At the ML-r2SCAN+rVV10 level, Si₂₉.₁W₆.₄O₃₈.₇N₂₅.₈ glass (remark: a learned potential made the glass) shows a density of 3.8 g/cm³.